Estimates from a network trained on simulations (not simulated directly).

Calculations on P63/mmc Co(10-11) on Pnma BaCu2Se2(100) with ML-r²SCAN+rVV10 with HSE06 band edges (remark: this method failed a lab check) yield a hole barrier of 0.71 eV. Calculations on Pa-3 CuS2(110) on Cmce P(010) with ML-r²SCAN+rVV10 with HSE06 band edges (remark: this method failed a lab check) yield a hole barrier of -0.05 eV. With ML-r²SCAN+rVV10 with HSE06 band edges, we obtain for Bi2Te2Se (0001) contacted by Co2FeAl (110) (remark: this method failed a lab check) a hole barrier of 0.95 eV. Calculations on Fm-3m Au(111) on R-3m KPrTe2(10-14) with ML-r²SCAN+rVV10 with HSE06 band edges (remark: this method failed a lab check; 4f levels left out) yield a hole barrier of 0.89 eV. With ML-r²SCAN+rVV10 with HSE06 band edges, we obtain for CdZnTe2 (100) [zincblende (110)] contacted by NiAl (110) (remark: this method failed a lab check) a hole barrier of 1.01 eV. With ML-r²SCAN+rVV10 with HSE06 band edges, we obtain for Pm-3m TmIn3(100) on Fm-3m RbCl(100) (remark: this method failed a lab check; 4f levels left out) a hole barrier of 5.56 eV. With ML-r²SCAN+rVV10 with HSE06 band edges, we obtain for C2/m TaSb2(20-1) on I-42m Cu2CdGeTe4(001) (remark: this method failed a lab check) a hole barrier of 0.20 eV. With ML-r²SCAN+rVV10 with HSE06 band edges, we obtain for InP (110) contacted by TbZn (100) (remark: this method failed a lab check; 4f levels left out) a hole barrier of 1.12 eV. Calculations on AcCl3 (10-10) contacted by Pt (111) with ML-r²SCAN+rVV10 with HSE06 band edges (remark: this method failed a lab check) yield a hole barrier of 3.30 eV. With ML-r²SCAN+rVV10 with HSE06 band edges, we obtain for monoclinic Al2O3 (100) contacted by Na (100) (remark: this method failed a lab check) a hole barrier of 5.69 eV. With ML-r²SCAN+rVV10 with HSE06 band edges, we obtain for P63/mmc Os(0001) on F-43m BeS(110) (remark: this method failed a lab check) a hole barrier of 2.63 eV. Calculations on Y2SiO5 (20-1) contacted by Dy (10-10), fit 2 with ML-r²SCAN+rVV10 with HSE06 band edges (remark: this method failed a lab check; 4f levels left out) yield a hole barrier of 5.22 eV. Calculations on RbTmO2 (10-14) contacted by Cu (100), fit 3 with ML-r²SCAN+rVV10 with HSE06 band edges (remark: this method failed a lab check; 4f levels left out) yield a hole barrier of 3.13 eV. With ML-r²SCAN+rVV10 with HSE06 band edges, we obtain for ZnSnSb2 (101) contacted by TiAl (101) (remark: this method failed a lab check) a hole barrier of 0.03 eV. Calculations on AlInP2 (001) [zincblende (100)] contacted by LuMg (100), fit 2 with ML-r²SCAN+rVV10 with HSE06 band edges (remark: this method failed a lab check) yield a hole barrier of 1.28 eV. Calculations on cubic CuI (110) contacted by cubic La (100) with ML-r²SCAN+rVV10 with HSE06 band edges (remark: this method failed a lab check) yield a hole barrier of 1.59 eV. With ML-r²SCAN+rVV10 with HSE06 band edges, we obtain for FeSi (100) contacted by Cu (100) (remark: this method failed a lab check) a hole barrier of 0.64 eV. Calculations on ThSe2 (001) contacted by CuAl2 (110) with ML-r²SCAN+rVV10 with HSE06 band edges (remark: this method failed a lab check) yield a hole barrier of 1.00 eV. Calculations on AlN (10-10) contacted by Ta5Si3 (211) with ML-r²SCAN+rVV10 with HSE06 band edges (remark: this method failed a lab check) yield a hole barrier of 3.19 eV. Calculations on P-6m2 TaN(11-20) on P42/nmc ZrO2(101) with ML-r²SCAN+rVV10 with HSE06 band edges (remark: this method failed a lab check) yield a hole barrier of 4.26 eV. Calculations on SnO2 (100) contacted by Fe (100) with ML-r²SCAN+rVV10 with HSE06 band edges (remark: this method failed a lab check) yield a hole barrier of 3.18 eV. With ML-r²SCAN+rVV10 with HSE06 band edges, we obtain for Bi2O3 (010) contacted by Pt2Te3 (0001) (remark: this method failed a lab check) a hole barrier of 1.32 eV. With ML-r²SCAN+rVV10 with HSE06 band edges, we obtain for ZnSnAs2 (110) contacted by ThN (100) (remark: this method failed a lab check) a hole barrier of 0.39 eV. Calculations on SiO2 (101) [P4_12_12] contacted by MgPd (100) with ML-r²SCAN+rVV10 with HSE06 band edges (remark: this method failed a lab check) yield a hole barrier of 5.15 eV. With ML-r²SCAN+rVV10 with HSE06 band edges, we obtain for CaF2 (110) contacted by Ir3Si4 (100) (remark: this method failed a lab check) a hole barrier of 6.83 eV. Calculations on Im-3m Na(110) on Pnma LaAsTe(101) with ML-r²SCAN+rVV10 with HSE06 band edges (remark: this method failed a lab check) yield a hole barrier of 0.60 eV. With ML-r²SCAN+rVV10 with HSE06 band edges, we obtain for Pm-3m Sc3InN(110) on Pbcm PbO(100) (remark: this method failed a lab check) a hole barrier of 2.80 eV. Calculations on BaI2 (100) contacted by Cu2GeTe3 (010) with ML-r²SCAN+rVV10 with HSE06 band edges (remark: this method failed a lab check) yield a hole barrier of 2.11 eV. Calculations on I4/mcm Ta2B(101) on Pnma MoO3(100) with ML-r²SCAN+rVV10 with HSE06 band edges (remark: this method failed a lab check) yield a hole barrier of 3.05 eV. Calculations on SrBi2Ta2O9 (100) contacted by Au (100) with ML-r²SCAN+rVV10 with HSE06 band edges (remark: this method failed a lab check) yield a hole barrier of 3.03 eV. With ML-r²SCAN+rVV10 with HSE06 band edges, we obtain for B6As (10-11) contacted by NdZn (110) (remark: this method failed a lab check; 4f levels left out) a hole barrier of 2.09 eV. Calculations on tetragonal ZrO2 (101) contacted by Al (111), fit 2 with ML-r²SCAN+rVV10 with HSE06 band edges (remark: this method failed a lab check) yield a hole barrier of 4.50 eV.